Estimates, from a fitted model

For each compound: ML-estimated atomic volume [Å³]; ML-estimated formation energy [eV/at.]; ML-estimated volume modulus [GPa]
CsK<sub>2</sub>H<sub>4</sub>Br<sub>3</sub>O<sub>2</sub> is 22, -1.47, 14.1
AlH<sub>10</sub>C<sub>4</sub>Cl<sub>3</sub>Te is 14.1, -0.35, 8.9
Li<sub>2</sub>Sn<sub>3</sub>O<sub>7</sub> is 11.3, -2.05, 124
Sb<sub>2</sub>B<sub>3</sub>F<sub>18</sub> is 13.8, -2.62, 12.4
FeNO<sub>3</sub> is 11.4, -0.79, 62
CuAs<sub>12</sub>Te<sub>4</sub>S<sub>12</sub>Cl is 26, -0.15, 21.9
B<sub>5</sub>Br<sub>4</sub> is 20, -0.39, 17.9
CoH<sub>6</sub>AuC<sub>5</sub>S<sub>3</sub>O is 13.6, -0.12, 14.6
Li<sub>7</sub>AsC<sub>2</sub>O<sub>2</sub> is 11.0, -1.15, 47.0
Ba3Al5H21 is 11.8, -0.30, 30.5
AlC2F6TeCl3 is 20, -1.72, 9.9
LuTlCu is 20, -0.35, 84
Ca4TlO3 is 18.9, -2.45, 68
NdCoC<sub>2</sub> (Amm2) is 13.0, -0.35, 153
Rb3NiPd2F9 is 15.2, -2.36, 70
AgH<sub>8</sub>C<sub>2</sub>IN<sub>2</sub>O<sub>4</sub> is 11.2, -0.64, 16.4